Machine-learning estimates, not calculations

With estimated HSE06, we obtain for a vacancy of Hf next to interstitial N in monoclinic HfO2 a binding energy when E_F lies at the host's own trapped hole's level of 2.82 eV. With surrogate HSE06, we obtain for O at a site normally held by C adjacent to substitutional Sb on the C site in 4H-SiC a binding energy (positive if they attract) (Fermi level at mid-gap) of 0.07 eV. With surrogate HSE06, we obtain for interstitial F next to interstitial vanadium (V, which isn't a vacancy) in diamond cubic Si (Fd-3m) a binding energy (positive if they attract) (F_i(+1) + vanadium_i(0) → F_i–vanadium_i(+1)) of 1.35 eV. Calculations on a complex of indium substituting for aluminum and oxygen at a nitrogen site in wurtzite AlN (P63mc) with ML-estimated HSE06 yield an energy gain upon In_Al(0) + O_N(+1) → In_Al–O_N(+1) of 0.15 eV. Calculations on a K_i interstitial beside interstitial Co in rock-salt MgO with ML-estimated HSE06 yield a binding energy (positive if they attract) (Fermi level at the conduction band's bottom) of 0.71 eV. Calculations on a complex of the Zr-on-Ga substitution and an interstitial N atom at nearest-neighbour separation in α-GaN with ML-HSE06 yield an energy released by the reaction Zr_Ga(+1) + N_i(-1) → Zr_Ga–N_i(0) of 1.51 eV. With ML-estimated HSE06, we obtain for substitutional beryllium on the zinc sublattice next to interstitial oxygen in InGaZnO4 (P2/m) (an ordered alloy) an energy lowering upon pairing, Be_Zn(0) + O_i(0) → Be_Zn–O_i(0) of 0.48 eV. With ML-estimated HSE06, we obtain for a nearest-neighbor pair of a Se atom occupying a S site and Ca replacing a Mo atom in bulk 2H-MoS2 a binding energy of the pair in charge state -2 of -0.05 eV. Calculations on F on O's site next to Ge on Sc's site in cubic Sc2O3 (Ia-3) with estimated HSE06 yield a binding energy (positive if they attract) (F_O(-1) + Ge_Sc(-1) → F_O–Ge_Sc(-2)) of 1.1 eV. Calculations on In on C's site next to interstitial C in diamond (C) with estimated HSE06 yield a binding energy associated with In_C(+1) + C_i(+1) → In_C–C_i(+2) of 4.07 eV. With estimated HSE06, we obtain for the Ta-on-Ga substitution and La occupying one Ga site on neighbouring sites in zinc-blende GaP a binding energy (positive if they attract) (La_Ga(0) + Ta_Ga(+2) → La_Ga–Ta_Ga(+2)) of 0.18 eV. Calculations on interstitial Co next to interstitial Fe in bixbyite In2O3 (Ia-3) with estimated HSE06 yield a complex binding energy, Co_i(+2) + Fe_i(+2) → Co_i–Fe_i(+4) of -1.17 eV. With ML-HSE06, we obtain for C on O's site next to interstitial Li in rutile GeO2 a stabilization energy of the pair in C_O(+6) + Li_i(+1) → C_O–Li_i(+7) of -1.51 eV. Calculations on one Sc atom in place of a host Ce atom with Hf at a site normally held by Ce as its nearest neighbour in fluorite CeO2 with surrogate HSE06 yield a complex binding energy, Hf_Ce(0) + Sc_Ce(+1) → Hf_Ce–Sc_Ce(+1) of 0.49 eV. Calculations on a Fe_i interstitial paired with a H_i interstitial in zinc-blende SiGe (F-43m) (an ordered alloy) with ML-predicted HSE06 yield an energy released by the reaction Fe_i(0) + H_i(-1) → Fe_i–H_i(-1) of 0.42 eV. With estimated HSE06, we obtain for a Hf_Ga substitution next to an extra, interstitial Li atom in beta-Ga2O3 a pair binding energy for a Fermi level at the host's own trapped hole's level of -0.39 eV. Calculations on Zr on Zn's site next to interstitial O in wurtzite ZnO (P63mc) with ML-HSE06 yield a binding energy (positive if they attract) (Zr_Zn(+2) + O_i(0) → Zr_Zn–O_i(+2)) of 0.36 eV. Calculations on H at an interstitial site with a single Al atom replacing Cu as its nearest neighbour in cuprite Cu2O with ML-predicted HSE06 yield a complex binding energy, Al_Cu(+1) + H_i(0) → Al_Cu–H_i(+1) of 0.82 eV. With ML-HSE06, we obtain for the nearest-neighbour pair of one N atom in an interstitial position and Si occupying one Zr site in monoclinic ZrO2 a binding energy for all-neutral constituents of 1.18 eV. With ML-estimated HSE06, we obtain for C on N's site next to Zr on Si's site in beta-Si3N4 a binding energy of the complex formed via C_N(0) + Zr_Si(0) → C_N–Zr_Si(0) of -0.44 eV. Calculations on substitutional Be on the Ga site and a single K atom replacing Ga side by side in zinc-blende GaAs (F-43m) with ML-estimated HSE06 yield a neutral complex dissociation energy of 0.66 eV. Calculations on the I_O-S_O complex in tetragonal SrTiO3 (I4/mcm) with ML-estimated HSE06 yield a binding energy for E_F pinned at the host's own trapped hole's level of -0.77 eV. With estimated HSE06, we obtain for the In_Hf substitutional defect adjacent to Al on the Zr sublattice in Hf0.5Zr0.5O2 in hafnia's polar orthorhombic form, with Hf and Zr in alternate (001) planes an association energy for Al_Zr(-1) + In_Hf(-1) → Al_Zr–In_Hf(-2) of 0.03 eV. Calculations on P at a site normally held by Se as a nearest neighbour of an extra Cr atom between lattice sites in 2H-WSe2 with ML-HSE06 yield a E_B (neutral) of 1.92 eV.